Formula & Symmetry & Theory & Imaginary part of the interband dielectric function at 0.75 eV \\
\hline
rhombohedral InNiCuGa & R3m, rhombohedral & ML-r2SCAN & 17.4 \\
orthorhombic Hf$_3$SiAs$_2$ & Immm, orthorhombic & ML-r2SCAN & 16.0 \\
tetragonal Hf$_3$ZrNb$_4$In$_8$ & P4/mmm, tetragonal & ML-r2SCAN & 34.5 \\
tetragonal MoCrPt$_{14}$ & P4/mmm, tetragonal & ML-r2SCAN & 105 \\
tetragonal SrMg$_4$NbNi$_2$Sn$_2$ & P4/mbm, tetragonal & ML-r2SCAN & 27.6 \\
TiZn16 & Cmcm & ML-r2SCAN & 70 \\
TmGa2PtAu & No. 35 & ML-r2SCAN & 40.1 \\
monoclinic Ag$_5$Au$_4$Sr & C2/m, monoclinic & ML-r2SCAN & 56 \\
tetragonal Mn$_2$Co$_2$RhSb$_2$ & P-4m2, tetragonal & ML-r2SCAN & 15.2 \\
Ir2Cu2Ge7 & Imm2 & ML-r2SCAN & 41.8 \\
rhombohedral V$_3$Cr$_3$Sn$_2$ & R32, rhombohedral & ML-r2SCAN & 31.8 \\
orthorhombic NiIrB$_2$ & Pmn2$_1$, orthorhombic & ML-r2SCAN & 27.4 \\
orthorhombic BaIn$_2$Pd & Amm2, orthorhombic & ML-r²SCAN+rVV10 & 42.4 \\
hexagonal W$_2$AuC & P6$_3$/mmc, hexagonal & ML-r2SCAN & 37.4 \\
monoclinic Re$_2$Sn$_3$B & Cm, monoclinic & ML-r2SCAN & 23.9 \\
orthorhombic Ca$_5$Mg$_2$Zn & Pbam, orthorhombic & ML-r2SCAN & 47.5 \\
Hf2Zn5Ir & Pbam & ML-r2SCAN & 48.2 \\
SrRhMnSb2 & Cccm & ML-r2SCAN & 25.0 \\
orthorhombic YPSn & Cmcm, orthorhombic & ML-r2SCAN & 19.6 \\
cubic Li$_{10}$In$_2$Si$_3$Pd$_5$ & F-43m, cubic & ML-r2SCAN & 33.3 \\
monoclinic Ba$_9$Sr$_3$Ga$_8$Fe$_{16}$ & C2/m, monoclinic & ML-r2SCAN & 28.6 \\
Sc3Al16Co6Re10Ni12 & C2 & ML-r2SCAN & 45.2 \\
Pt15IrZn4 & P4/mmm & ML-r2SCAN & 82 \\
orthorhombic Y$_2$Cu$_2$In & Cmmm, orthorhombic & ML-r2SCAN & 40.9 \\
orthorhombic RaZnSb$_2$ & Pnma, orthorhombic & ML-r²SCAN+rVV10 & 15.5 \\
trigonal Ti$_3$Zn$_4$Rh$_3$Au$_2$ & P-31m, trigonal & ML-r2SCAN & 47.1 \\
monoclinic Ba$_6$RhAu$_3$ & P2$_1$/c, monoclinic & ML-r2SCAN & 31.4 \\
tetragonal Sc$_5$Zn$_4$Ag & P4/mmm, tetragonal & ML-r2SCAN & 10.0 \\
monoclinic RhFe$_2$Ga$_8$ & C2/m, monoclinic & ML-r2SCAN & 36.6 \\
orthorhombic Ba$_2$Pd$_5$Sb$_4$ & Fmmm, orthorhombic & ML-r2SCAN & 32.6 \\
cubic SrCuSi & P2$_1$3, cubic & ML-r2SCAN & 25.1 \\
monoclinic Pt$_8$AlTi$_2$ & C2/m, monoclinic & ML-r2SCAN & 53 \\